# Learned estimates of DFT results for materials that may not exist

A N dopant on an O site (N_O) in monoclinic AgZnPO4 (space group P21/c) (in the growth that favours it most) was studied in ML-r²SCAN with HSE06 band edges (remark: further charges may be stable), where its formation energy in the -1 charge state with the Fermi level at the valence band maximum equals 5.84 eV.

Within ML-r²SCAN with HSE06 band edges, a Ca antisite on the Zr site (Ca_Zr) in monoclinic Ca3ZrGe2O9 (space group P21/c) (in the growth that favours it most) (remark: further charges may be stable) is found to have a formation energy in the -1 charge state with the Fermi level at the valence band maximum of 4.95 eV.

Within ML-r²SCAN with HSE06 band edges, Al on Si's site in SiC (space group F-43m) (in the growth that favours it most) (remark: further charges may be stable) is found to have a formation energy in the -1 charge state with the Fermi level at the valence band maximum of 2.18 eV.

Within ML-r²SCAN with HSE06 band edges, Zr vacancy in TlScZr2Se6 (space group R-3) (in the growth that favours it most) (remark: further charges may be stable) is found to have a formation energy in the -1 charge state with the Fermi level at the valence band maximum of 2.73 eV.

Within ML-r²SCAN with HSE06 band edges, interstitial O (O_i) in orthorhombic perovskite YScO3 (in the growth that favours it most) (remark: further charges may be stable) is found to have a formation energy in the -1 charge state with the Fermi level at the valence band maximum of 5.15 eV.

Interstitial O in Lu(SeO3)N (space group P21/m) (in the growth that favours it most) was studied in ML-r²SCAN with HSE06 band edges (remark: further charges may be stable), where its formation energy in the -1 charge state with the Fermi level at the valence band maximum equals 4.98 eV.

A Zn dopant on an Ag site (Zn_Ag) in orthorhombic AgCaPS4 (space group Pna21) (in the growth that favours it most) was studied in ML-r²SCAN with HSE06 band edges (remark: further charges may be stable), where its formation energy in the -1 charge state with the Fermi level at the valence band maximum equals 4.38 eV.

Within ML-r²SCAN with HSE06 band edges, a P dopant on a Si site (P_Si) in monoclinic Al2Si2O7 (space group C2/c) (in the growth that favours it most) (remark: further charges may be stable) is found to have a formation energy in the -1 charge state with the Fermi level at the valence band maximum of 8.35 eV.

Within ML-r²SCAN with HSE06 band edges, Mg on Sb's site in SrCuSbOSe2 (space group P21/m) (in the growth that favours it most) (remark: further charges may be stable) is found to have a formation energy in the -1 charge state with the Fermi level at the valence band maximum of 1.66 eV.

Within ML-r²SCAN+rVV10 with HSE06 band edges, the Be vacancy (V_Be) in orthorhombic KBe2TiSe4 (space group Ama2) (in the growth that favours it most) (remark: further charges may be stable) is found to have a formation energy in the -1 charge state with the Fermi level at the valence band maximum of 1.78 eV.

The Zn vacancy (V_Zn) in tetragonal Zn3BeTe4 (space group I-42m) (in the growth that favours it most) was studied in ML-r²SCAN+rVV10 with HSE06 band edges (remark: further charges may be stable), where its formation energy in the -1 charge state with the Fermi level at the valence band maximum equals 2.01 eV.

A Cr dopant on an In site (Cr_In) in cubic In2O3 (space group Ia-3) (in the growth that favours it most) was studied in ML-r²SCAN with HSE06 band edges (remark: further charges may be stable), where its formation energy in the -1 charge state with the Fermi level at the valence band maximum equals 4.34 eV.